| crystal | symmetry | method | incompressibility [GPa] |
|---|---|---|---|
| TcOsB₄ | P-6m2, No. 187 | ML-r2SCAN | 335 |